Predictions of a model fitted to DFT

At the ML-r²SCAN level, monoclinic AgGa<sub>9</sub>Zn<sub>2</sub> [C2/m, no. 12] shows a bulk modulus of 64 GPa.
According to ML-HSE06 + SOC, InAs/Zn0.5Cd0.5S0.125Se0.4375Te0.4375 on InP(110) (remark: this method failed a lab check) has a hole barrier from the first layer into the second of 0.53 eV.
At the ML-r2SCAN+rVV10 level, the B2 TiRe(100)/orthorhombic LaYO<sub>3</sub>(110) interface (remark: this method failed a lab check) shows a work of separation of 2.06 J/m².
According to ML-r²SCAN, the (103) surface plane of tetragonal Hf<sub>4</sub>Ta<sub>5</sub> [I4/mmm, no. 139] has a work function of 3.82 eV.
According to ML-r²SCAN, a-Nb–C (77 at.% Nb and 23 at.% C, 2.513 g/cc) (remark: a learned potential made the glass) has a static dielectric constant of 17.3.
According to ML-r2SCAN+rVV10, rhombohedral Ca<sub>2</sub>OF<sub>2</sub> [R-3m, no. 166] has a shear modulus of 36.9 GPa.
According to ML-GGA-PBEsol, trigonal Cu<sub>3</sub>SbS<sub>2</sub> [P321, no. 150] has a phonon-limited resistivity at 300 K of 51 μΩ cm.
According to ML-r²SCAN, tetragonal WPd [P4/nmm, no. 129] has a mean linear thermal expansion at 300 K of 7.5 ppm/K.
At the ML-r²SCAN level, a neutral missing Zn atom (VZn) in monoclinic Rb<sub>2</sub>MgZn<sub>2</sub>Si<sub>2</sub>Br<sub>10</sub> [C2/c, no. 15] (Zn-rich) shows a formation energy of 0.59 eV.
At the ML model of a learned potential level, melt-quenched amorphous Si–As–Te (25 at.% Si, 34 at.% As and 41 at.% Te) shows a density of 4.44 g/cm³.
At the ML-r²SCAN level, orthorhombic Mg<sub>2</sub>PdO<sub>4</sub> [Pbam, no. 55] shows a hole mass of 2.21 m_e.
At the ML-r2SCAN+rVV10 with HSE06 band edges level, P63/mcm Zr5Al3C(10-10) on P3121 GeO2(10-10) (remark: this method failed a lab check) shows an electron barrier of 0.55 eV.